amorphous Ni46Cu27P27 by ML-DFT-r2SCAN (remark: a learned potential made the glass) => density 7.58 g/cm³
amorphous Ge9As15S76 by ML-r2SCAN+rVV10 (remark: a learned potential made the glass) => density 2.57 g/cm³
amorphous (TiO2)0.819(Nb2O5)0.064(PbO)0.117 by ML-r2SCAN+rVV10 (remark: a learned potential made the glass) => density 4.70 g/cm³
amorphous Si15As13Te72 by ML-r2SCAN+rVV10 (remark: a learned potential made the glass) => density 5.03 g/cm³